Estimates for ideal, clean interfaces

Task: estimate the surrogate r2SCAN+rVV10 result for the V3Ge(110)/Ta(110) interface.
Answer: work of separation 5.2 J/m²

Task: estimate the surrogate r2SCAN+rVV10 result for the SrMg(100)/Ba3In2O6(001) interface (remark: this method failed a lab check: work of separation).
Answer: work of separation 1.58 J/m²